Rough figures, taken from calculations and perturbed at random

formula  space group  case  method  remark  result
tetragonal SrTiO3  -  Co on interstitial sites [+3], unpaired electrons: 2  approximate r2SCAN  If the spin changes on the way, to 4 unpaired electrons, the barrier in HSE06 could be as low as 1.76 eV  migration enthalpy (in all three dimensions) 1.87 eV
YF3  Pnma  C interstitial [+4], orthorhombic  approximate HSE06  -  migration barrier (along [0 1 0]) 1.61 eV
Ge  Fd-3m  Fe migration by the interstitial mechanism, diamond-cubic, charge +1, unpaired electrons: 3  approximate r2SCAN  The search reached its limit of time before it had tried every likely hop, so a lower path is likelier than usual  migration barrier (in all three dimensions) 0.06 eV
hexagonal La2O3  -  Mo_i(+6)  approximate r2SCAN  -  long-range migration barrier (within the (0 0 1) plane) 1.74 eV
SnO2  -  Sb interstitial with charge +5, rutile  approximate r2SCAN  In r2SCAN a form with the displaced host atom further from the guest, or the host further rearranged, lies up to 0.4 eV below the lowest compact form  long-range migration barrier (along [0 0 1]) 1.56 eV
YOF  R-3m  indium migration by the vacancy mechanism, rhombohedral, on Y's site, paired with a vacancy of Y, charge -3  approximate r2SCAN  -  migration barrier (within the (0 0 1) plane) 3.84 eV
fluorite CaF2  -  P on interstitial sites in charge state +5  approximate HSE06  7 of the search's elastic bands or relaxations gave no result, which could hide a lower path; In r2SCAN a form with the displaced host atom further from the guest, or the host further rearranged, lies up to 0.1 eV below the lowest compact form; In r2SCAN the search met a form with two or more host atoms on other elements' sites, 2.6 eV under the path's top  migration barrier (in all three dimensions) 2.93 eV
HfO2  P21/c  Mn migration by the interstitial mechanism, monoclinic, charge +2, unpaired electrons: 3  approximate r2SCAN  If the spin changes on the way, to 5 unpaired electrons, the barrier in r2SCAN could be as low as 2.97 eV; If the spin changes on the way, to 5 unpaired electrons, the barrier in HSE06 could be as low as 2.69 eV  long-range migration barrier (along [1 0 1]) 3.13 eV